Neural-network predictions for known or invented materials.

ML-r²SCAN with hybrid band edges run on Al₀.₈La₀.₂O₁.₅/4H-SiC gate stack (remark: a learned potential made the glass; this method failed a lab check) finished: conduction band offset (CBO, Al₀.₈La₀.₂O₁.₅ minus 4H-SiC) = 1.1 eV
ML-PBEsol run on Mn₅InAs [P4/mmm] finished: shear modulus G = 73 GPa
ML-GW (G₀W₀@r²SCAN) run on ordered Sr₀.₅Ca₀.₅Te [R-3m] finished: estimated band-gap energy = 3.2 eV
ML-r2SCAN run on Ta [Im-3m], yttrium dissolved at low concentration finished: dissolution energy from the elemental solute = 2.1 eV
ML-HSE06 run on ScSnMoO₆ [P4₂nm] finished: optical dielectric constant = 5.1
ML-r2SCAN run on Cu₃GeTe₄ [Pmn2₁], neutral point defect V_Cu, Cu-rich growth conditions finished: formation enthalpy = 0.5 eV
ML-r²SCAN+rVV10 run on Y₃Ag₃Sb₄ [I-43d] finished: incompressibility = 78 GPa
ML-r²SCAN+rVV10 run on KRbMn₄Tl₂Te₃Se₃ [Pm], temperature: 300 finished: Tr(κL)/3 of the isotopically pure material at room temperature (BTE, r2SCAN functional) = 0.3 W/mK
ML-HSE06 run on Al₁₇MnZr₆O₃₆ [P1] finished: estimated band-gap energy = 1.5 eV
ML-r2SCAN run on Sr₉USe₃S₈ [P6₃] finished: static relative permittivity = 12
ML-r2SCAN run on FrSb(PO₄)₂ [C2/m] finished: electron band mass = 0.9 m_0
ML-r2SCAN run on C₂H₈CaN₈O₆ [C2/c], (111) facet finished: E_surf = 0.3 J m⁻²